# Properties predicted by machine learning for materials that may not exist (not simulated directly)

Crystal & Symmetry & System & Theory & Remark & Result \\
\hline
O6 Sb2 Sn1 & C2/c & at 300 K & ML-r²SCAN & - & lattice contribution to thermal conductivity in the isotopically pure limit 4.0 W m⁻¹ K⁻¹ \\
F2 Mg1 Na2 O1 & I4/mmm & - & ML-GW (G0W0@HSE06) & - & estimated bandgap energy 6.91 eV \\
CaTiCuF8 & Cccm & - & ML-r²SCAN & - & electron effective mass 19.8 m0 \\
F1 O18 Ru6 Sr4 & I4̄2m & - & ML-GGA-PBEsol & - & estimated bandgap energy 0.00 eV \\
InP & F-43m & P on In's site, in the growth that favours it most & ML-r²SCAN with HSE06 band edges & further charges may be stable & formation energy for EF in the middle of the band gap 1.55 eV \\
P4̄m2 Si₃Ge(112) [diamond structure (110)]/I4̄2d ZnSiAs₂(110) heterointerface & - & - & ML-r²SCAN+rVV10 with HSE06 band edges & - & hole barrier from Si₃Ge into ZnSiAs₂ 0.28 eV \\
(113̄)-oriented Ga2 Ni1 O6 Si1 surface & P2₁/c & - & ML-r²SCAN+U & - & E_surf 1.32 J/m² \\
amorphous Al₀.₃₇Ta₀.₃₆La₀.₂₃Si₀.₀₄O₁.₈₈ & - & - & ML-r²SCAN & a learned potential made the glass & estimated electronic gap counting tail states 4.03 eV \\
C9H11FN2O3 & P-1 & - & ML-r²SCAN+rVV10 & - & G 6.3 GPa \\
Sr₄SnPt₂O₁₀ (strontium tin platinum oxide) & Cmcm & (010) slab & an ML model of the study of adsorption in HSE06+D4 (starting from r²SCAN's structures) & - & ΔE_ads(CO) at the HSE06-D4 level -0.90 eV \\
Ac2UO6 & Immm & - & ML-r²SCAN & - & electron effective mass 5.3 m0 \\
Ti₃Al₄C₆ (titanium aluminum carbide) & R3̄m & (Al_Ti + Ti_Al) defect complex, charge: 0 & ML-r²SCAN & - & energy required to interchange two atoms on nearby lattice sites 1.86 eV \\